Machine-learning estimates, not calculations

We ran surrogate DFT (r2SCAN) on In interstitial migration in 4H-SiC (P6$_3$mc) (-1 charge state) and found that its migration barrier is 1.93 eV.